Surrogate-model predictions

crystal & space group & case & functional & result \\
\hline
4H-SiC & P6$_3$mc & tellurium atom occupying a silicon lattice site neighboring a phosphorus atom occupying a silicon lattice site (TeSi–PSi) & ML-predicted HSE & binding energy of the complex (energy cost of separating the pair) for P$_\text{Si}^{•}$ + Te$_\text{Si}^{×}$ -> (P$_\text{Si}$–Te$_\text{Si}$)$^{•}$ 0.3 eV \\
zinc selenide ZnSe & - & silicon atom occupying a zinc lattice site neighboring a carbon atom occupying a selenium lattice site (SiZn–CSe) & ML-HSE & binding energy of the complex (energy cost of separating the pair) for n-type limit, E$_F$ = E$_c$ 1.51 eV \\
Ge & - & carbon in an interstitial position neighboring arsenic at a substitutional site (C$_\text{i}$–As$_\text{Ge}$) & surrogate HSE & binding energy of the complex (energy cost of separating the pair) for p-type limit, E$_F$ = E$_v$ 0.17 eV \\
hexagonal La2O3 & P-3m1 & vacancy of La next to interstitial Be & estimated HSE & binding energy of the complex (energy cost of separating the pair) for neutral pair from neutral constituents 6.88 eV \\
cubic In$_2$O$_3$ & - & phosphorus atom occupying an indium lattice site neighboring a phosphorus atom occupying an indium lattice site (PIn–PIn) & ML-predicted HSE & binding energy of the complex (energy cost of separating the pair) for E$_F$ = E$_v$ + E$_g$/2 0.08 eV \\
alpha-SnO & P4/nmm & In on Sn's site next to Na on Sn's site & estimated HSE & binding energy of the complex (energy cost of separating the pair) for In$_\text{Sn}$′ + Na$_\text{Sn}$′ + 2 h⁺ -> (In$_\text{Sn}$–Na$_\text{Sn}$)$^{×}$ 0.14 eV \\
zinc oxide ZnO & - & sulfur atom occupying an oxygen lattice site neighboring a carbon atom occupying a zinc lattice site (SO–CZn) & ML-HSE & binding energy of the complex (energy cost of separating the pair) for C$_\text{Zn}^{×}$ + S$_\text{O}^{×}$ -> (C$_\text{Zn}$–S$_\text{O}$)$^{×}$ 1.13 eV \\
α-quartz SiO2 & P3221 & interstitial Be next to interstitial C & estimated HSE & binding energy of the complex (energy cost of separating the pair) for Be$_\text{i}^{••}$ + C$_\text{i}^{•}$ -> (Be$_\text{i}$–C$_\text{i}$)$^{•••}$ -1.59 eV \\
α-Al$_2$O$_3$ & - & lithium atom occupying an aluminum lattice site neighboring a fluorine atom occupying an oxygen lattice site (LiAl–FO) & ML-estimated HSE & binding energy of the complex (energy cost of separating the pair) for E$_F$ = E$_v$ + E$_g$/2 1.51 eV \\
aluminum nitride AlN & - & silicon atom occupying a nitrogen lattice site neighboring a lanthanum atom occupying an aluminum lattice site (SiN–LaAl) & ML-estimated HSE & binding energy of the complex (energy cost of separating the pair) for La$_\text{Al}^{×}$ + Si$_\text{N}^{•}$ -> (La$_\text{Al}$–Si$_\text{N}$)$^{•}$ 0.71 eV \\
hafnium zirconium oxide HfZrO$_4$ & Pc & oxygen self-interstitial neighboring a zirconium-site vacancy (O$_\text{i}$–V$_\text{Zr}$), ordered alloy structure & ML-predicted HSE & binding energy of the complex (energy cost of separating the pair) for V$_\text{Zr}$′′ + O$_\text{i}^{×}$ -> (V$_\text{Zr}$–O$_\text{i}$)′′ 1.98 eV \\
indium gallium zinc oxide InGaZnO$_4$ & P2/m & titanium atom occupying a gallium lattice site neighboring a bromine atom occupying an oxygen lattice site (TiGa–BrO), ordered alloy structure & estimated HSE & binding energy of the complex (energy cost of separating the pair) for Br$_\text{O}^{•}$ + Ti$_\text{Ga}^{•}$ -> (Br$_\text{O}$–Ti$_\text{Ga}$)$^{••}$ -0.43 eV \\
monoclinic HfO$_2$ & P2$_1$/c & tellurium atom occupying an oxygen lattice site neighboring a boron atom occupying a hafnium lattice site (TeO–BHf) & ML-estimated HSE & binding energy of the complex (energy cost of separating the pair) for B$_\text{Hf}$′ + Te$_\text{O}^{×}$ -> (B$_\text{Hf}$–Te$_\text{O}$)′ 2.48 eV \\
β-Si$_3$N$_4$ & - & nitrogen-site vacancy neighboring a scandium atom occupying a silicon lattice site (VN–ScSi) & surrogate HSE & binding energy of the complex (energy cost of separating the pair) for neutral pair from neutral constituents 4.42 eV \\
gallium nitride GaN & - & hydrogen in an interstitial position neighboring an yttrium atom occupying a gallium lattice site (H$_\text{i}$–Y$_\text{Ga}$) & ML-estimated HSE & binding energy of the complex (energy cost of separating the pair) for n-type limit, E$_F$ = E$_c$ 0.55 eV \\
tetragonal rutile SnO$_2$ & - & hydrogen in an interstitial position neighboring a sulfur atom occupying an oxygen lattice site (H$_\text{i}$–S$_\text{O}$) & ML-predicted HSE & binding energy of the complex (energy cost of separating the pair) for S$_\text{O}^{••••}$ + H$_\text{i}^{•}$ -> (S$_\text{O}$–H$_\text{i}$)$^{•••••}$ -0.9 eV \\
gallium arsenide GaAs & - & strontium atom occupying a gallium lattice site neighboring a boron atom occupying a gallium lattice site (SrGa–BGa) & estimated HSE & binding energy of the complex (energy cost of separating the pair) for neutral pair from neutral constituents 0.48 eV \\
indium phosphide InP & - & nitrogen atom occupying a phosphorus lattice site neighboring a fluorine atom occupying a phosphorus lattice site (NP–FP) & ML-estimated HSE & binding energy of the complex (energy cost of separating the pair) for F$_\text{P}^{×}$ + N$_\text{P}^{×}$ -> (F$_\text{P}$–N$_\text{P}$)$^{×}$ 0.4 eV \\
beta-Ga2O3 & C2/m & Se on O's site next to interstitial O & ML-predicted HSE & binding energy of the complex (energy cost of separating the pair) for Se$_\text{O}^{×}$ + O$_\text{i}^{×}$ -> (Se$_\text{O}$–O$_\text{i}$)$^{×}$ 0.38 eV \\
C & Fd-3m & Al on C's site next to interstitial F & ML-predicted HSE & binding energy of the complex (energy cost of separating the pair) for Al$_\text{C}^{×}$ + F$_\text{i}$′ -> (Al$_\text{C}$–F$_\text{i}$)′ 1.35 eV \\
wurtzite BeO & P63mc & Ga on Be's site next to Si on Be's site & estimated HSE & binding energy of the complex (energy cost of separating the pair) for Ga$_\text{Be}^{•}$ + Si$_\text{Be}^{×}$ -> (Ga$_\text{Be}$–Si$_\text{Be}$)$^{•}$ 0.64 eV \\
monoclinic ZrO2 & P21/c & Mn on Zr's site next to interstitial Fe & surrogate HSE & binding energy of the complex (energy cost of separating the pair) for Mn$_\text{Zr}$′ + Fe$_\text{i}^{••}$ -> (Mn$_\text{Zr}$–Fe$_\text{i}$)$^{•}$ 1.38 eV \\
gallium phosphide GaP & - & oxygen atom occupying a phosphorus lattice site neighboring a barium atom occupying a gallium lattice site (OP–BaGa) & ML-predicted HSE & binding energy of the complex (energy cost of separating the pair) for Ba$_\text{Ga}$′ + O$_\text{P}^{•}$ -> (Ba$_\text{Ga}$–O$_\text{P}$)$^{×}$ 1.98 eV \\
cubic BN & - & phosphorus atom occupying a boron lattice site neighboring a manganese atom occupying a boron lattice site (PB–MnB) & ML-HSE & binding energy of the complex (energy cost of separating the pair) for neutral pair from neutral constituents 2.89 eV \\
HfSiO$_4$ & I4$_1$/amd & germanium atom occupying a silicon lattice site neighboring an arsenic atom occupying an oxygen lattice site (GeSi–AsO) & ML-HSE & binding energy of the complex (energy cost of separating the pair) for As$_\text{O}$′ + Ge$_\text{Si}^{×}$ -> (As$_\text{O}$–Ge$_\text{Si}$)′ 0.59 eV \\
bixbyite Sc$_2$O$_3$ & - & molybdenum atom occupying a scandium lattice site neighboring a calcium atom occupying a scandium lattice site (MoSc–CaSc) & ML-estimated HSE & binding energy of the complex (energy cost of separating the pair) for Ca$_\text{Sc}$′ + Mo$_\text{Sc}^{•}$ -> (Ca$_\text{Sc}$–Mo$_\text{Sc}$)$^{×}$ 0.35 eV \\